ML estimates for materials that may not exist (not simulated directly):

When paired Ir-on-Y and Y-on-Ir antisites in IrYAsO (P4/nmm, no. 129) (charge: 0) is calculated with ML-DFT-r2SCAN, the formation energy of a close antisite pair is 6.3 eV.